Wherever a method is named below, the value is a machine-learned estimate of what it would give, not a calculation or measurement. Some random noise has been added.

For the binding energy of the added interstitial for interstitial Hf added to the dopant-decorated vacancy Bi4V in Ge (Fd-3m) (remark: all defects neutral), the ML-estimated HSE06 value is 0.8 eV.
Note that the ML-estimated HSE06 pair binding energy (neutral charge states, negative if unbound) for SiGe, ordered as zinc blende (the real alloy is random) with a single Cu interstitial sitting right next to Zn at an interstitial site is 0.80 eV.
Question: For interstitial Cu attached to a vacancy with one Mg on neighbouring lattice sites in Si (Fd-3m) (remark: all defects neutral), what is the interstitial-to-cluster binding energy in ML-estimated HSE06? Answer: about 3.30 eV.
What does ML-estimated HSE06 give for the binding energy (drop in energy from two distant neutral defects to one neutral pair) of Mn occupying one Si site adjacent to a vacancy on the Ge sublattice in SiGe (F-43m)? about 2.1 eV.
The ML-estimated HSE06 data give the binding energy (energy released when two neutral defects form a neutral pair) for substitutional Cr on the Ge site paired with a single Ga atom replacing Ge at nearest-neighbour distance in germanium as about 0.03 eV.
[ML-estimated HSE06] The binding energy (drop in energy from two distant neutral defects to one neutral pair) for a complex of a single Cr atom replacing Ge and Cd substituting for Ge at nearest-neighbour separation in SiGe, ordered as zinc blende (the real alloy is random) is 0.5 eV.
The entry for an interstitial Cr atom next to an extra Al atom between lattice sites in SiGe records the ML-estimated HSE06 pair binding strength (energy by which the neutral pair lies below its separate neutral constituents) as 1.31 eV.
The table lists the ML-estimated HSE06 interstitial detachment energy (cost of moving the added interstitial far from the cluster, all species neutral) for the H interstitial trapped by the Mg4V complex in Si as 3.06 eV.
ML-estimated HSE06 neutral-interstitial binding energy for Ge (Fd-3m) containing a single vanadium interstitial attached to a complex of one vacancy and two Bi on adjoining lattice sites: 1.5 eV.
The entry for one Fe atom in an interstitial position held at the dopant-decorated vacancy ZnV in silicon (remark: all defects neutral) records the ML-estimated HSE06 incremental interstitial binding energy as 2.85 eV.
